(201̄)-oriented Co₆SiP₂ surface [C2/m, No. 12] / ML-RPBE / DFT-RPBE adsorption energy E_ads of H: -0.37 eV
(101)-oriented Sc₂SnS₄ surface [Pnma, No. 62] / ML-r2SCAN meta-GGA / H₂O adsorption energy (r2SCAN): -1.06 eV
(110)-oriented LiSb₃O₈ surface [C2/c, No. 15] / ML-RPBE / DFT-RPBE adsorption energy E_ads of H: -1.02 eV
(310)-oriented FeCo₄ surface [I4/m, No. 87] / ML-r2SCAN meta-GGA / r²SCAN ΔE_ads(N): -0.64 eV
(201̄)-oriented ScAu surface [P2₁/m, No. 11] / ML-r2SCAN meta-GGA / r²SCAN ΔE_ads(O): -2.70 eV
(105)-oriented WPt₄Cu₃ surface [I4/mmm, No. 139] / ML-RPBE / RPBE Ead(CO): -1.41 eV
Zr5Sb7O10 [P-1], (001) surface / ML-RPBE / DFT-RPBE adsorption energy E_ads of H: 0.01 eV
(001)-oriented La₂YTa₃O₁₂ surface [C2/c, No. 15] / an ML model of the study of adsorption in HSE06+D4 (starting from r2SCAN's structures) / energy of adsorption of CO from the D4-corrected HSE06 hybrid functional: -0.44 eV
(101)-oriented Hf₃Ge₂As₄ surface [Pnma, No. 62] / ML-r2SCAN meta-GGA / r²SCAN ΔE_ads(H): -0.79 eV
(111)-oriented PtPdGe surface [F4̄3m, No. 216] / ML-RPBE / DFT-RPBE adsorption energy E_ads of C: 3.84 eV
NiGe3Pd6 [P2/m], (010) surface / ML-r2SCAN meta-GGA / r²SCAN ΔE_ads(O): 1.08 eV
(011̄2)-oriented Cu₃Mn₄O₁₂ surface [R3̄m, No. 166] / ML-r2SCAN meta-GGA / CH₃ adsorption energy (r2SCAN): -0.51 eV
(101̄1)-oriented FeMn₂GaC₂ surface [P6₃/mmc, No. 194] / ML-RPBE / DFT-RPBE adsorption energy E_ads of N: 0.14 eV
(111)-oriented MnPd₃ surface [Pm3̄m, No. 221] / ML-RPBE / RPBE Ead(CH₃): 0.94 eV
(100)-oriented PtTiO₄ surface [Pnma, No. 62] / ML-RPBE / DFT-RPBE adsorption energy E_ads of N: 2.48 eV
(001)-oriented Mn₁₃Ge₂I₂₄ surface [P1̄, No. 2] / ML-r2SCAN meta-GGA / r²SCAN ΔE_ads(C): 4.56 eV
(100)-oriented BiNb₂O₃ surface [P4/mmm, No. 123] / ML-RPBE / RPBE Ead(CH₃): 0.53 eV
NiPt3Si4 [P42/mcm], (102) surface / an ML model of the study of adsorption in HSE06+D4 (starting from r2SCAN's structures) / F adsorption energy (HSE06+D4): -1.53 eV
(001)-oriented Ho₃Pt₂Ga₉ surface [Immm, No. 71] / ML-RPBE / DFT-RPBE adsorption energy E_ads of O: -1.25 eV
Nb3Ta [Fm-3m], (331) surface / an ML model of the study of adsorption in HSE06 (starting from r2SCAN+rVV10's structures) / Ead of H using HSE06: -1.07 eV
(001)-oriented AgSn₃Se₄ surface [I4/mmm, No. 139] / an ML model of the study of adsorption in HSE06 (starting from r2SCAN+rVV10's structures) / energy of adsorption of CO from the Heyd–Scuseria–Ernzerhof (HSE06) functional: -0.07 eV
(101̄0)-oriented BaCo₂In₃ surface [P6/mmm, No. 191] / an ML model of the study of adsorption in HSE06+D4 (starting from r2SCAN's structures) / S adsorption energy (HSE06+D4): -2.03 eV
ZrAu9 [C2/m], (113) surface / ML-RPBE / DFT-RPBE adsorption energy E_ads of O: -0.01 eV
Ni8Pd16Ge23Mn [P1], (010) surface / ML-RPBE / DFT-RPBE adsorption energy E_ads of H: 0.00 eV